crystal & symmetry & case & functional & defect formation energy [eV] \\
\hline
PbSn3O4 & Pm-3m & neutral v(O), O-rich & ML-r2SCAN+rVV10 & 3.4 \\
Ra2ScSe4 & I4/mmm & neutral v(Se), Se-rich & ML-r²SCAN & 0.1 \\